Machine-learning estimates, not calculations

Crystal & Space group & System & Theory & Result \\
\hline
c-silicon & - & Bi$_\text{Si}$-Cu$_\text{Si}$ associate & estimated HSE & binding energy (Bi$_\text{Si}^{0}$ + Cu$_\text{Si}^{2-}$ -> (Bi$_\text{Si}$-Cu$_\text{Si}$)$^{2-}$, energy released on pairing) 1.31 eV \\
4H-silicon carbide & P6$_3$mc & Si$_\text{C}$-Na$_\text{i}$ associate & estimated HSE & binding energy (Si$_\text{C}^{0}$ + Na$_\text{i}^{+}$ -> (Si$_\text{C}$-Na$_\text{i}$)$^{+}$, energy released on pairing) 0.27 eV \\